# Neural-network predictions for possibly hypothetical materials (not simulated directly)

## film of crystalline Al<sub>3</sub>Ta on Al<sub>2</sub>O<sub>3</sub>
ML-r2SCAN results
remark: a learned potential made the glass
unrelaxed W<sub>sep</sub>: 1.81 J m⁻²

## film of Ti<sub>3</sub>Pd on HfO<sub>2</sub>
ML-r2SCAN results
remark: a learned potential made the glass
unrelaxed W<sub>sep</sub>: 3.66 J m⁻²

## film of crystalline W<sub>3</sub>AlN<sub>4</sub> on HfO<sub>2</sub>
ML-r2SCAN results
remark: a learned potential made the glass
unrelaxed W<sub>sep</sub>: 2.11 J m⁻²

## film of Al<sub>3</sub>Ga on HfO<sub>2</sub>
ML-r2SCAN results
remark: a learned potential made the glass
unrelaxed W<sub>sep</sub>: 1.98 J m⁻²